cubic La2Sn2O7 (100)/cubic GaAs (110) | ML-r2SCAN+rVV10 with HSE06 band edges | valence band offset ΔE_v (positive if lower in GaAs): -2.80 eV
cubic LiF (100)/monoclinic Li3TaO4 (001) | ML-r2SCAN+rVV10 with HSE06 band edges | valence band offset ΔE_v (positive if lower in Li3TaO4): -2.43 eV
monolayer TiS3 on Ru(10-11) | ML-r2SCAN+rVV10 | unrelaxed interfacial cleavage energy: 4.17 J m-2
SrW2O5(SeO3)2 (space group P-1) | ML-r2SCAN+rVV10 | electron effective mass: 4.2 m₀
Sr2Sn3Te8 (space group Pc) | ML-HSE06 | estimated energy band gap: 0.79 eV
ReIrB (space group P4/mmm) | ML-PBEsol + spin-orbit coupling | electron-phonon resistivity at 300 K: 15.8 micro-ohm cm
Pt (001) on top of YTaO4 (−111) (M′-fergusonite type) | ML-r2SCAN+rVV10 with HSE06 band edges | n-type barrier height: 2.59 eV
La3Y3Al6Ga16 (space group Immm), neutral Y vacancy, Y-rich | ML-r2SCAN | E_form: 2.89 eV
β-Ga2O3 (100) with a Nb3Ga overlayer | ML-r2SCAN | γ_int: 0.40 J m-2
MgHgZn2Se4 (space group I-42m), (102) surface | ML-r2SCAN | E_vac − E_VBM: 6.01 eV
Hg2GeS4 (space group I-42m), at a temperature of 300 K | ML-r2SCAN+rVV10 | monoisotopic lattice thermal conductivity: 0.67 W m-1 K-1
LaZn2PN4 (space group I-42m), N monovacancy (V_N) | ML-HSE06 (remark: further charges may be stable) | donor level (+1/0) above E_v: 2.34 eV
C4H8CuN2O8S (space group P-1) | ML-r2SCAN+rVV10 | heat of formation: -0.73 eV/atom
ZnSi5Bi (space group P-3m1) | ML-HSE06 | estimated energy band gap: 0.06 eV
Zn2In (space group P6_3/mmc) | ML-r2SCAN | bulk elastic modulus: 63 GPa
Y2Zn3Ge (space group Pmm2), neutral Zn monovacancy (V_Zn), Zn-rich conditions | ML-r2SCAN | E_form: 1.46 eV
LaRuSiH2 (space group P63/mmc), (11-24) surface | ML-PBEsol | work function: 3.73 eV
Sr5Ta2P2N2O12 (space group Pmc2_1) | ML-HSE06 | electronic contribution to the dielectric constant: 3.40
Zn2In2O5 (space group P6_3/mmc), O vacancy migration, ion charge: -2, path: the easiest | ML-HSE06 on a learned potential's paths | E_mig: 1.02 eV
La3IrAs (space group Cmcm) | ML-r2SCAN | heat of formation: -1.07 eV/atom
CdPoAs4O12 (space group P-31m), neutral O monovacancy (V_O), O-rich conditions | ML-r2SCAN | E_form: 3.14 eV
K2AgInSb2 (space group Ibam) | ML-r2SCAN+rVV10 | estimated energy band gap: 0.12 eV
LiCaBi (space group F222) | ML-r2SCAN | electronic contribution to the dielectric constant: 10.7
CaPu4O9 (space group P4/n), Ca vacancy migration, ion charge: 2, path: the easiest | ML-HSE06 on a learned potential's paths | E_mig: 2.29 eV
Ca2MnV2O7 (space group C2/m) | ML-r2SCAN+U | modulus of elasticity in shear: 72 GPa
ScSbS3 (space group Pnma), Sc migration by the interstitial mechanism, charge: 3, path: the easiest | ML-r2SCAN+rVV10 on a learned potential's paths | E_mig: 1.20 eV
2L-Ta2AgS4 | ML-r2SCAN+rVV10 (remark: this method failed a lab check) | work of separation W_sep: 0.404 J m-2
CuAl2SbO6 (space group R3), (10-11) surface, from the bulk band edges | ML-r2SCAN | E_vac − E_VBM: 5.35 eV
Pr5Sb6Te4I5O20 (space group P4/mmm), I vacancy | ML-r2SCAN with HSE06 band edges (remark: further charges may be stable; 4f levels left out) | donor level (+1/0) above E_v: 1.33 eV
Ba3Zr2Se7 (space group I4/mmm), Zr monovacancy (V_Zr) | ML-r2SCAN with HSE06 band edges (remark: further charges may be stable) | acceptor level (0/-1) above E_v: 0.64 eV
Mg3MoN4 (space group Pmn2_1), Mg and Mo on each other's sites, charge: 0 | ML-r2SCAN | antisite pair formation energy (nearby sites): 4.39 eV
LaScCo10 (space group Pmmm) | ML-r2SCAN | plasma energy ħω_p: 3.63 eV